Surrogate-model predictions

When Ni3C(11-23)/AgScSe2(10-14) is calculated with ML-predicted r²SCAN+rVV10 (remark: this method failed a lab check: work of separation), the work of separation is 1.8 J/m2.

When ZrSi(001)/Mo3Si(100) is calculated with ML-predicted r²SCAN+rVV10, the work of separation is 4.2 J/m2.

We ran ML-predicted r²SCAN+rVV10 on P4/mmm TaRu(111) on R-3 ZnSnF6(01-12) (remark: this method failed a lab check: work of separation) and found that its work of separation is 2.6 J/m2.

When Cu(111)/HgCdTe2(001) [zincblende (100)] is calculated with ML-predicted r²SCAN+rVV10 (remark: this method failed a lab check: work of separation), the work of separation is 1.1 J/m2.

When Ru5Si3(010)/NdN(100) is calculated with ML-predicted r²SCAN+rVV10 (remark: this method failed a lab check: work of separation), the work of separation is 2.5 J/m2.

We ran ML-predicted r²SCAN+rVV10 on ScSb(100)/Ba2BiSbO6(10-14) (remark: this method failed a lab check: work of separation) and found that its work of separation is 1.5 J/m2.

We ran ML-predicted r²SCAN+rVV10 on Pd3S(110)/DyNiSb(110) (remark: this method failed a lab check: work of separation) and found that its work of separation is 2.9 J/m2.

We ran ML-predicted r²SCAN+rVV10 on ScTe(10-13)/Re(0001) and found that its work of separation is 2.7 J/m2.

When MgAg(110)/TaAs2(20-1) is calculated with ML-predicted r²SCAN+rVV10, the work of separation is 2 J/m2.

We ran ML-predicted r²SCAN+rVV10 on Ni3S2(10-11)/NaTmS2(10-14) (remark: this method failed a lab check: work of separation) and found that its work of separation is 1.2 J/m2.

We ran ML-predicted r²SCAN+rVV10 on Pnma PtSi(101) on R-3m NaYS2(0001) (remark: this method failed a lab check: work of separation) and found that its work of separation is 0.7 J/m2.

We ran ML-predicted r²SCAN+rVV10 on TiAlN2(001) [rock salt (100)]/LaSn3(100) and found that its work of separation is 1.5 J/m2.

When monoclinic BiVO4(010)/Li3As(0001) is calculated with ML-predicted r²SCAN+rVV10, the work of separation is 1.1 J/m2.

We ran ML-predicted r²SCAN+rVV10 on P63/mmc Os(0001) on Pna21 MgSiN2(100) (remark: this method failed a lab check: work of separation) and found that its work of separation is 2.5 J/m2.

We ran ML-predicted r²SCAN+rVV10 on CaIn2P2(10-10)/RbAu(110) and found that its work of separation is 0.7 J/m2.

When Pt(110)/Mg(10-11) is calculated with ML-predicted r²SCAN+rVV10, the work of separation is 4.3 J/m2.

We ran ML-predicted r²SCAN+rVV10 on Ni3Sn4(001)/Ca4Al6O13(100) (remark: this method failed a lab check: work of separation) and found that its work of separation is 0.6 J/m2.

When Sb2TeSe2(0001)/BaGeF6(11-20) is calculated with ML-predicted r²SCAN+rVV10, the work of separation is 0.2 J/m2.

We ran ML-predicted r²SCAN+rVV10 on Yb(110)/NiTe2(0001) and found that its work of separation is 2.1 J/m2.

We ran ML-predicted r²SCAN+rVV10 on Li(110)/Sr2B2O5(001) (remark: this method failed a lab check: work of separation) and found that its work of separation is 0.7 J/m2.

We ran ML-predicted r²SCAN+rVV10 on Im-3m Li(100) on Pnma Ni2Ge(100) and found that its work of separation is 2.2 J/m2.

When Si(100)/BeO(0001)A is calculated with ML-predicted r²SCAN+rVV10, the work of separation is 2.2 J/m2.

When the CuZn(110)–AlF3(11−20) interface is calculated with ML-predicted r²SCAN+rVV10 (remark: this method failed a lab check: a work of adhesion's change between two substrates), the work of separation is 0.3 J/m2.

When TiRu(111)/ZnTiO3(0001) is calculated with ML-predicted r²SCAN+rVV10 (remark: this method failed a lab check: work of separation), the work of separation is 2.6 J/m2.